Surrogate-model predictions

Q: What does ML-estimated r²SCAN+rVV10 give for IrO2(100) on top of zinc-blende BN(110) (remark: this method failed a lab check: work of separation)?
A: The work of separation is 1.3 J/m².

Q: What does ML-estimated r²SCAN+rVV10 give for Mg(0001) on Si-ended RuSi(111) (caesium chloride structure) (remark: this method has passed no lab check, and failed one on pairs that react)?
A: The work of separation is 2.1 J/m².

Task: estimate the ML-estimated r²SCAN+rVV10 result for Mo5Si3(100) on top of BaHCl(001) (remark: this method failed a lab check: work of separation).
Answer: work of separation 0.8 J/m²

Task: estimate the ML-estimated r²SCAN+rVV10 result for CrB(021) on top of TaGe2(10-11).
Answer: work of separation 4.4 J/m²

Q: What does ML-estimated r²SCAN+rVV10 give for hexagonal C(0001) on top of SrCaGe(001) (remark: this method failed a lab check: work of separation)?
A: The work of separation is 0.6 J/m².

Q: What does ML-estimated r²SCAN+rVV10 give for Fm-3m Pt(110) on Pm-3m SmRh(110)?
A: The work of separation is 4.2 J/m².

Q: What does ML-estimated r²SCAN+rVV10 give for Im-3m Na(100) on P-3m1 CaZn2As2(0001) (remark: this method failed a lab check: work of separation)?
A: The work of separation is 0.7 J/m².

Q: What does ML-estimated r²SCAN+rVV10 give for P21/c TaON(100) on P2/c InTaO4(010)?
A: The work of separation is 1.7 J/m².

Q: What does ML-estimated r²SCAN+rVV10 give for ZrOS(110) on top of Ba3As2O8(01-12)?
A: The work of separation is 1.3 J/m².

Task: estimate the ML-estimated r²SCAN+rVV10 result for Pt(111) on top of Ti2O3(0001).
Answer: work of separation 3.3 J/m²

Q: What does ML-estimated r²SCAN+rVV10 give for Al(111) on top of K2PtCl6(110) (remark: this method failed a lab check: work of separation)?
A: The work of separation is 0.4 J/m².

Task: estimate the ML-estimated r²SCAN+rVV10 result for Pm-3m KMgF3(100) on P-3m1 MgO2H2(0001).
Answer: work of separation 0.4 J/m²